Rough figures, taken from calculations and perturbed at random

formula	space group	case	method	binding energy of the +3 complex [eV]
monoclinic HfO2	P21/c	C occupying one O site as a nearest neighbour of In substituting for Hf	approximate HSE06	1.57